| Crystal | Theory | Remark | Result |
|---|---|---|---|
| amorphous Ge0.67Al0.3Ti0.03O1.85 | ML-hybrid DFT (HSE06) | a learned potential made the glass | predicted gap with tail states 4.70 eV |
| amorphous Si0.74Mg0.26O1.74 | ML-hybrid DFT (HSE06) | a learned potential made the glass | predicted gap with tail states 5.58 eV |
| amorphous Si0.77Ti0.23O2 | ML-hybrid DFT (HSE06) | a learned potential made the glass | predicted gap with tail states 5.03 eV |
| amorphous Ta0.72Si0.28O2.36 | ML-DFT (r2SCAN) | a learned potential made the glass | predicted gap with tail states 3.78 eV |
| amorphous As16Sb11Se60Sn13 | ML-hybrid DFT (HSE06) | a learned potential made the glass | predicted gap without tail states 1.83 eV |
| amorphous La73Si20Y7 oxide | ML-hybrid DFT (HSE06) | a learned potential made the glass | predicted gap with tail states 5.12 eV |
| amorphous As19Ga11Sb31Se39 | ML-r2SCAN+D3 | a learned potential made the glass | predicted gap without tail states 1.28 eV |
| amorphous As15Sb17Se46Te22 | ML-hybrid DFT (HSE06) | a learned potential made the glass | predicted gap without tail states 1.59 eV |
| amorphous Ge70Ta30 oxide | ML-hybrid DFT (HSE06) | a learned potential made the glass | predicted gap with tail states 4.87 eV |
| amorphous Sr0.35Ta0.28Si0.19Al0.18O1.7 | ML-hybrid DFT (HSE06) | a learned potential made the glass | predicted gap with tail states 5.18 eV |
| amorphous Ga0.76Al0.17Ti0.07OxNy (N/(N+O) = 0.33) | ML-DFT (r2SCAN) | a learned potential made the glass | predicted gap with tail states 2.43 eV |
| amorphous As25S48Se10Si17 | ML-r2SCAN+D3 | a learned potential made the glass | predicted gap without tail states 2.28 eV |